* Yb2GaAsO6 (I4/m): ML-DFT (r2SCAN) ε<sub>2</sub> at 0.75 eV excluding the intraband (Drude) term 4.33
* SnZrPd<sub>2</sub> (P6<sub>3</sub>/mmc, No. 194): ML-DFT (r2SCAN) reflectivity at 650 nm 41.5 %
* Ca2Ge7O16 (P-4b2), neutral O vacancy: ML-DFT (r2SCAN) total magnetic moment difference (cell with one vacancy minus perfect cell) -0.004 Bohr magnetons
* Ga<sub>2</sub>GeS (I-42d, No. 122), V<sub>Ge</sub>, in the growth that favours it most: ML-r2SCAN+rVV10 with HSE06 band edges (remark: further charges may be stable) formation energy at the VBM for charge state 0 2.17 eV